Predictions of a model fitted to DFT for real and hypothetical materials (not calculations).

* Nd3Ni4Al2Ge2 (space group Immm): ML-PBEsol electron-phonon resistivity at 300 K 60 μΩ-cm
* P43212 Y2Ge2O7(001) on Fd-3m C(100), fit 3: ML-r2SCAN+rVV10 with HSE06 band edges valence band offset of Y2Ge2O7 with respect to C -2.9 eV
* Co47FeSi23B (space group Pm), Fe–B antisite pair, charge: 0: ML-r2SCAN formation energy of a close antisite pair 0.3 eV
* LiTiO(AsO4) (space group P21/c), (110) surface, from the bulk band edges: ML-r2SCAN+rVV10 valence band maximum below the vacuum level 8.4 eV
* Al3Y5La3CaSi3 (space group P-6m2): ML-r2SCAN electron-phonon resistivity at 300 K 181 μΩ-cm
* amorphous Al46Si34Sr20 oxide: ML-r2SCAN with HSE06's shift (remark: a learned potential made the glass; this method failed a lab check) predicted E_g (Tauc) 6.1 eV
* Zr3Ta8Al (space group P3m1): ML-r2SCAN free-carrier plasma frequency 2.8 eV
* olivine-type LuNaGeO4: ML-r2SCANh (remark: without LO-TO splitting) ω_max(Γ) 849 cm-1
* Ag2ZrS3 (space group C2/m), (40-1) surface: ML-r2SCAN+rVV10 E_surf 0.5 J m⁻²
* Zn2RhCa (space group Cmcm), (131) surface plane: ML-r2SCAN E_ads(C) from r2SCAN 3.0 eV
* Se0.54Ge0.23In0.17Te0.06 glass: ML-r2SCAN (remark: a learned potential made the glass) DC dielectric constant 16
* glassy Ti0.45Co0.32B0.23: ML-r2SCAN (remark: a learned potential made the glass) E_form -0.3 eV per atom
* TiO2(110) [P4_2/mnm] on a CuAl(11-2) [C2/m] substrate: ML-r2SCAN+rVV10 (remark: this method failed a lab check) interface separation energy 1.4 J m⁻²
* a-SiO2/a-HfO2 heterostructure with a ternary oxide interlayer of 50 cation% Ge and 50 cation% Zr at a cation sheet density of 3.6×10¹⁴ cm⁻²: ML-r2SCAN (remark: a learned potential made the glass; this method failed a lab check; the HfO2 is largely crystalline) ΔV_T -0.08 V
* PtSe2(0001) [P-3m1] on a MgO(100) [Fm-3m] substrate: ML-r2SCAN+rVV10 (remark: this method failed a lab check) interface separation energy 0.4 J m⁻²
* La5S6 (space group C2/m): ML-r2SCAN+rVV10 enthalpy of formation -2.5 eV per atom
* ordered GeTe0.2S1.8 (space group P-4): ML-r2SCAN enthalpy of formation -0.3 eV per atom
* La4Ca5B11O27F (space group P-1): ML-r2SCAN modulus of rigidity (G) 56 GPa
* film of VRh on Si(001), with Er segregation: ML-r2SCAN interfacial energy per unit area (γ_int) -0.6 J m⁻²
* SiO2/HfO2 (amorphous, oxide dipole layer with Gd/Sc = 75/25): ML-r2SCAN (remark: a learned potential made the glass; this method failed a lab check; the HfO2 is largely crystalline) ΔV_T -0.38 V
* In3Mn2Sc3 (space group P6_3/mcm), (0001) surface plane: ML-r2SCAN E_vac − E_F 3.6 eV
* Bi2SrO4 (space group P42/mbc): ML-r2SCAN electron effective mass m* 0.9 m_e
* K2Se (space group Pnma), at 300 kelvin: ML-r2SCAN+rVV10 lattice contribution to thermal conductivity in the isotopically pure limit 0.8 W m⁻¹ K⁻¹
* amorphous Hf0.9La0.1O1.67N0.19 deposited on GaN: ML-r2SCAN with hybrid band edges (remark: a learned potential made the glass; this method failed a lab check) electron barrier height 1.6 eV
* Co4InTh2Gd8At10 (space group P1): ML-r2SCAN modulus of rigidity (G) 14 GPa
* GaZr3 (space group Pm-3m), Zr vacancy migration, path: the easiest: ML-r2SCAN on a learned potential's paths activation barrier for hopping 0.8 eV
* Nd2O2Te (space group P-3m1), at 300 kelvin: ML-r2SCAN lattice contribution to thermal conductivity in the isotopically pure limit 11 W m⁻¹ K⁻¹
* YF3(111) [Pnma] on a Pr2O2Te(101) [I4/mmm] substrate, fit 3: ML-r2SCAN+rVV10 (remark: this method failed a lab check) interface separation energy 1.1 J m⁻²
* Ba2OI2 (space group Ibam): ML-r2SCAN high-frequency dielectric constant ε_∞ (r2SCAN) 3.7
* YInO3/Ba0.5Pb0.5Zr0.5Ge0.5O3 heterostructure on PbSnO3(001): an ML model of a dielectric-dependent hybrid + spin-orbit coupling (remark: this method failed a lab check) conduction band offset of Ba0.5Pb0.5Zr0.5Ge0.5O3 with respect to YInO3 0.0 eV
* amorphous In41Co37Hf22 oxide: ML-r2SCAN with HSE06's shift (remark: a learned potential made the glass; this method failed a lab check) predicted E_g (Tauc) 3.4 eV
* TaMgLaCaO6 (space group R3): ML-r2SCAN valence-band hole effective mass 3 m_e